A fitted model's guesses:

We ran ML-DFT-r2SCAN on inverse spinel zinc orthostannate (P4$_3$22) and found that its lattice contribution to the thermal conductivity at 300 K (directional average, single isotope per element, r2SCAN + BTE) is 10.1 W m-1 K-1.
When K$_2$Na$_2$ScAlIn$_2$O$_8$ (P2$_1$/m) (evaluated at temperature T = 300 K) is calculated with ML-DFT-r2SCAN, the monoisotopic lattice thermal conductivity is 5.0 W m-1 K-1.
We ran ML-DFT-r2SCAN on Sr$_2$LaSbO$_6$ (P2$_1$/c) (evaluated at temperature T = 300 K) and found that its monoisotopic lattice thermal conductivity is 2.22 W m-1 K-1.
When Mg$_4$HfN$_4$ (P-1) is calculated with ML-DFT-r2SCAN, the lattice contribution to the thermal conductivity at 300 K (directional average, single isotope per element, r2SCAN + BTE) is 7.9 W m-1 K-1.
We ran ML-r2SCAN+U on Mg$_2$GaNbO$_6$ (Fm-3m) (evaluated at temperature T = 300 K) and found that its monoisotopic lattice thermal conductivity is 5.1 W m-1 K-1.
When Y4Bi2O9 (P21/c) (at 300 K) is calculated with ML-DFT-r2SCAN, the monoisotopic lattice thermal conductivity is 2.31 W m-1 K-1.
When HfTiBi$_2$I$_2$O$_6$ (P4mm) (evaluated at temperature T = 300 K) is calculated with ML-DFT-r2SCAN, the monoisotopic lattice thermal conductivity is 3.7 W m-1 K-1.
We ran ML-DFT-r2SCAN on ZrO(NO3)2 (P21/m) (at 300 K) and found that its monoisotopic lattice thermal conductivity is 1.09 W m-1 K-1.
When La$_2$TaON$_3$ (Immm) (evaluated at temperature T = 300 K) is calculated with ML-DFT-r2SCAN, the monoisotopic lattice thermal conductivity is 5.8 W m-1 K-1.
We ran ML-r2SCAN+rVV10 on Be$_5$Sn$_3$Ge$_{12}$Te$_{19}$S (Pmn2$_1$) (temperature: 300) and found that its lattice contribution to the thermal conductivity at 300 K (directional average, single isotope per element, r2SCAN + BTE) is 1.93 W m-1 K-1.
We ran ML-DFT-r2SCAN on Ti$_2$Ge$_4$Pb$_3$O$_{15}$ (Pnnm) (evaluated at temperature T = 300 K) and found that its monoisotopic lattice thermal conductivity is 1.26 W m-1 K-1.
When Mg$_{12}$Cr$_3$Co$_2$O$_{19}$ (C2/c) (evaluated at temperature T = 300 K) is calculated with ML-r2SCAN+U, the monoisotopic lattice thermal conductivity is 20.0 W m-1 K-1.
We ran ML-DFT-r2SCAN on LaSn$_6$Ru$_3$IrTe$_6$ (R-3) and found that its lattice contribution to the thermal conductivity at 300 K (directional average, single isotope per element, r2SCAN + BTE) is 0.89 W m-1 K-1.
We ran ML-r2SCAN+rVV10 on Mg$_7$Al$_{15}$InS$_{31}$ (P1) (evaluated at temperature T = 300 K) and found that its monoisotopic lattice thermal conductivity is 6.1 W m-1 K-1.
When Au3GaO6 (R-3) is calculated with ML-DFT-r2SCAN, the lattice contribution to the thermal conductivity at 300 K (directional average, single isotope per element, r2SCAN + BTE) is 10.6 W m-1 K-1.
We ran ML-DFT-r2SCAN on KTl$_2$LaS$_3$ (P2$_1$/m) (temperature: 300) and found that its lattice contribution to the thermal conductivity at 300 K (directional average, single isotope per element, r2SCAN + BTE) is 0.75 W m-1 K-1.
When BeGeAsP (I2$_1$2$_1$2$_1$) (evaluated at temperature T = 300 K) is calculated with ML-DFT-r2SCAN, the monoisotopic lattice thermal conductivity is 52 W m-1 K-1.
We ran ML-DFT-r2SCAN on iron tellurate (P321) and found that its lattice contribution to the thermal conductivity at 300 K (directional average, single isotope per element, r2SCAN + BTE) is 9.7 W m-1 K-1.
We ran ML-r2SCAN+rVV10 on Tl$_2$ZnGeTe$_3$Se (Cmce) and found that its lattice contribution to the thermal conductivity at 300 K (directional average, single isotope per element, r2SCAN + BTE) is 0.35 W m-1 K-1.
We ran ML-DFT-r2SCAN on Ba$_7$V$_3$GeTe$_5$ (P-62m) and found that its lattice contribution to the thermal conductivity at 300 K (directional average, single isotope per element, r2SCAN + BTE) is 1.37 W m-1 K-1.
We ran ML-r2SCAN+rVV10 on Al2Ga2GeSb2S (I-42m) and found that its lattice contribution to the thermal conductivity at 300 K (directional average, single isotope per element, r2SCAN + BTE) is 13.9 W m-1 K-1.
We ran ML-r2SCAN+U on Mg$_2$Ni$_3$O$_8$ (R-3m) (evaluated at temperature T = 300 K) and found that its monoisotopic lattice thermal conductivity is 34 W m-1 K-1.
When GaAl(AsO$_4$)$_2$ (C2) (evaluated at temperature T = 300 K) is calculated with ML-DFT-r2SCAN, the monoisotopic lattice thermal conductivity is 2.68 W m-1 K-1.
We ran ML-DFT-r2SCAN on PbGe$_2$O$_6$ (P2$_1$2$_1$2) (evaluated at temperature T = 300 K) and found that its monoisotopic lattice thermal conductivity is 8.5 W m-1 K-1.